ML estimates for known or invented materials.

| Formula | Symmetry | Functional | Bulk resistivity at room temperature [μΩ·cm] |
|---|---|---|---|
| ZnRhSc | Cmcm | ML-PBEsol | 21.9 |